Q: What does ML-r²SCAN+rVV10 with HSE06 band edges give for Pt$_{3}$Sn(111)/single-layer SnS (remark: this method failed a lab check)?
A: The electron injection barrier is 1.1 eV.